Estimates, from a fitted model

For each compound: ML-estimated high-frequency dielectric constant; ML-estimated energy gap [eV]; ML-estimated Debye temperature [kelvin]
Cs0.02K0.98I (Fm-3m) | 2.64 6.04 127
GeHgO3 | 4.24 3.00 286
Ca$_{4}$K$_{2}$Ge$_{8}$O$_{21}$ (P$\bar{1}$) | 2.91 4.89 416
SrYInO4 | 3.91 4.58 443
FeO$_{7}$Ti$_{2}$Yb | 5.1 2.63 530
GaTiNa$_{8}$As$_{5}$ | 7.2 0.97 265
ZnF | 3.52 3.18 287
Zr3Tl4Ge4Se16 | 8.5 1.24 172
SrIrGd$_{2}$O$_{6}$ | 5.6 0.95 355
Cd$_{0.98}$Zn$_{0.02}$As$_{2}$ | 11.3 1.01 214
P3Se4Br | 7.1 2.19 168
europium(III) iodide (EuI$_{3}$) | 5.5 1.71 116
SrTb$_{2}$B$_{2}$O$_{7}$ | 3.31 6.10 447
Sr$_{0.1}$Ba$_{0.9}$Te$_{3}$ | 11.3 0.78 172
Ce$_{0.98}$Pr$_{0.02}$Fe$_{4}$P$_{12}$ (Im$\bar{3}$) | 22.1 0.12 664
SnV$_{4}$S$_{8}$ (F$\bar{4}$3m) | 12.7 0.22 351
Sm$_{2}$S$_{2.55}$Te$_{0.45}$ | 7.3 2.11 257
PdCsBr$_{5}$ | 4.70 1.45 111
MgGeAs2 | 9.7 1.49 296
TlMg$_{3}$YSe$_{5}$ | 6.3 2.21 233
W$_{3}$Fe$_{2}$Li$_{2}$O$_{12}$ | 4.58 2.00 379
Cu$_{1.99}$Hg$_{1.03}$Ge$_{0.297}$Sn$_{0.693}$Se$_{4}$ | 11.0 0.63 206
sulfur tetrabromide (SBr$_{4}$) | 4.99 2.40 116
NaGa$_{0.97}$Al$_{0.03}$Te$_{2}$ | 7.8 1.42 165